Values estimated by a neural network for real and hypothetical materials (not calculations)

| compound | space group | theory | K/μ |
|---|---|---|---|
| Sr2PdZnAs2 | P-6m2 | ML-r2SCAN meta-GGA | 1.71 |
| SnAs3Pd4Ru6Rh4 | R3m | ML-r2SCAN meta-GGA | 2.57 |
| Y4NiRu2 | R-3m | ML-r2SCAN meta-GGA | 2.81 |
| Ca4ScZn5 | P4/mmm | ML-r2SCAN meta-GGA | 1.57 |